Surrogate-model predictions

1. TmIn3(110) (Pm-3m) on a W(100) (Im-3m) substrate: estimated r²SCAN+rVV10 W_sep 3.36 J/m²
2. NbC(100) (Fm-3m) on a TiSe2(0001) (P-3m1) substrate: estimated r²SCAN+rVV10 W_sep 1.02 J/m²
3. I-4 ZnGa2S4(100) on Ibam Ba2ZnBi2(010): estimated r²SCAN+rVV10 W_sep 0.6 J/m²
4. Nb5Si3(100) (I4/mcm) on a FeNi3(100) (Pm-3m) substrate: estimated r²SCAN+rVV10 W_sep 4.86 J/m²
5. Ti2AlN(10-10) (P6_3/mmc) on a MgPd(100) (Pm-3m) substrate: estimated r²SCAN+rVV10 W_sep 2.24 J/m²
6. P63/mmc Ti2AlN(0001) on Pm-3m TbHg(111): estimated r²SCAN+rVV10 W_sep 3.16 J/m²
7. CoAl(110)/PbF2(110) interface: estimated r²SCAN+rVV10 (remark: this method failed a lab check: a work of adhesion's change between two substrates) W_sep 0.88 J/m²
8. Pnma Co2Si(001) on P-3m1 HfSe2(0001): estimated r²SCAN+rVV10 (remark: this method failed a lab check: work of separation) W_sep 0.81 J/m²
9. TmAu(110) (Pm-3m) on a NiSb(10-11) (P6_3/mmc) substrate: estimated r²SCAN+rVV10 W_sep 2.57 J/m²
10. P63/mmc Pt2Si3(0001) on I4/mcm Ta5Si3(110): estimated r²SCAN+rVV10 W_sep 3.64 J/m²
11. LaRh(010) (Cmcm) on a Nb2C(011) (Pnma) substrate: estimated r²SCAN+rVV10 W_sep 2.33 J/m²
12. Os(0001)/HfSi2(101) interface: estimated r²SCAN+rVV10 (remark: this method has passed no lab check, and failed one on pairs that react) W_sep 3.97 J/m²
13. Pt(100) (Fm-3m) on a FeB(110) (Pnma) substrate: estimated r²SCAN+rVV10 W_sep 4.55 J/m²
14. Ta2GaC(0001) (P6_3/mmc) on a MgSb2O6(101) (P4_2/mnm) substrate: estimated r²SCAN+rVV10 (remark: this method failed a lab check: work of separation) W_sep 3.58 J/m²
15. ZnTiO3(10-14) (R-3) on a B6As(10-11) (R-3m) substrate: estimated r²SCAN+rVV10 W_sep 2.19 J/m²
16. Al(111)/NiGe(011) interface: estimated r²SCAN+rVV10 (remark: this method has passed no lab check, and failed one on pairs that react) W_sep 1.96 J/m²
17. PdSe2(001) (Pbca) on a CuAlTe2(001) (I-42d) substrate: estimated r²SCAN+rVV10 W_sep 0.31 J/m²
18. BiOCl(001) (P4/nmm) on a SrSnO3(010) (Pnma) substrate: estimated r²SCAN+rVV10 W_sep 0.57 J/m²
19. Ru4Si3(001) (Pnma) on a Fe2B(001) (I4/mcm) substrate: estimated r²SCAN+rVV10 W_sep 4.25 J/m²
20. PtSn(10-11) (P6_3/mmc) on a NbRh3(100) (Pm-3m) substrate: estimated r²SCAN+rVV10 W_sep 3.58 J/m²
21. Fm-3m NaI(110) on Fm-3m K2S(111): estimated r²SCAN+rVV10 W_sep 0.3 J/m²
22. ZrSi2(021) (Cmcm) on a VIr3(110) (Pm-3m) substrate: estimated r²SCAN+rVV10 W_sep 4.69 J/m²
23. Ni3Sn4(001) (C2/m) on a MnO2(100) (P4_2/mnm) substrate: estimated r²SCAN+rVV10 (remark: this method failed a lab check: work of separation) W_sep 1.58 J/m²
24. Zr(0001) on S-ended Ti2SC(0001) (211 MAX structure): estimated r²SCAN+rVV10 (remark: this method has passed no lab check, and failed one on pairs that react) W_sep 3.45 J/m²